Approximate values: calculated results with some random noise added.

System: Si on Hf's site next to interstitial H in HfSiO4 (I41/amd); functional: approximate r²SCAN; pairing energy (energy cost of separating the pair) for Si_Hf^× + H_i^• -> (Si_Hf-H_i)^•: about 1.48 eV.
For reference, the approximate r²SCAN diffusion barrier in the (1 0 0) plane (upper limit) for In hopping between interstitial positions in β-Ga2O3 (C2/m, q = +3) (remark: In r2SCAN a form with the displaced host atom further from the guest, or the host further rearranged, lies up to 0.2 eV below the lowest compact form) is about 1.00 eV.
Entry for CoSi2 on AlGaSb2(110) (remark: this method failed a lab check: a barrier's change between two contacts on one III–V crystal; this method failed a lab check: a barrier's change between two nitrides or other such compounds on Si or Ge): approximate r²SCAN with HSE06 band edges φBn = 0.8 eV.
When C hopping between interstitial positions in rocksalt TiN (Fm-3m) is treated with approximate r²SCAN, the ΔEm for 3D migration is about 1.7 eV.
Next is S-vacancy-assisted migration of S-site Cl in bulk 2H-MoS2 (P6_3/mmc, q = +1) (remark: In r2SCAN, at the highest saddle, a mostly empty level lies below the host's valence edge, so the defect may not quite hold this charge there), where approximate HSE puts the (0 0 1) in-plane migration barrier at 3.0 eV.
With the approximate HSE functional, the pairing energy (energy cost of separating the pair) for neutral defects for the V_Al-V_As complex in zincblende AlAs (F-43m) (remark: v_Al can rearrange into a lower defect) works out to 3.00 eV.
Note on the Mg_Hf-N_O complex in m-HfO2: pairing energy (energy cost of separating the pair) for Mg_Hf′′ + N_O^•• -> (Mg_Hf-N_O)^× with approximate r²SCAN is 1.36 eV.
